Estimated by a model fitted to DFT

formula  symmetry  system  functional  remark  result
rhombohedral LaAlO3  R-3c  first-neighbour pair formed by a single C atom replacing La and Sn on the Al sublattice  surrogate HSE06  shallow levels aren't counted  transition level for +2/0 relative to the VBM 3.3 eV
monoclinic ZrO2  -  first-neighbour pair formed by substitutional Sc on the Zr site and a vacancy on the Zr sublattice  ML-estimated HSE06  shallow levels aren't counted  -2/-3 ionization level above the VBM 2.16 eV
zinc-blende GaAs  F-43m  Zr_Ga-Cu_i complex  surrogate HSE06  shallow levels aren't counted  transition level for +2/0 relative to the VBM 0.94 eV
wurtzite AlN  -  Ba at a site normally held by Al and the Ni-on-Al substitution on neighbouring sites  estimated HSE06  shallow levels aren't counted  E(-1/-2) − E_VBM 2.37 eV
3C-SiC  F-43m  extra Na atom between lattice sites adjacent to substitutional Be on the Si site  ML-estimated HSE06  shallow levels aren't counted  ε(0/-1) above the valence band maximum 0.6 eV
monoclinic HfO2  -  interstitial C next to interstitial Ni  ML-HSE06  shallow levels aren't counted  transition level above valence band (+4/+2) 2.69 eV
sapphire (Al2O3)  -  complex of Cl substituting for O and a Cu atom at an interstitial site  ML-HSE06  shallow levels aren't counted  ε(0/-2) − E_V 8 eV
fluorite CaF2  -  complex of a Nb atom occupying a Ca site and Sr in place of one Ca atom  estimated HSE06  shallow levels aren't counted  thermodynamic -1/-2 level above the valence band 9.23 eV
alpha-quartz SiO2  P3221  complex of a scandium atom occupying a silicon site and a Sc_Si substitution  surrogate HSE06  shallow levels aren't counted  ε(-1/-2) referenced to the valence band edge 3.24 eV
hexagonal GeO2  -  complex of Hf on the Ge site and a Cl_i interstitial  estimated HSE06  shallow levels aren't counted  +1/0 level relative to the VBM 3.33 eV
HfSiO4  I41/amd  complex of substitutional K on the Hf site and F occupying one O site at nearest-neighbour separation  surrogate HSE06  shallow levels aren't counted  position of the 0/-1 level above the VBM 1.55 eV
MgO  Fm-3m  complex of sodium in place of one magnesium atom and an extra, interstitial iron atom  ML-predicted HSE06  shallow levels aren't counted  0/-1 thermodynamic level (from VBM) 5.32 eV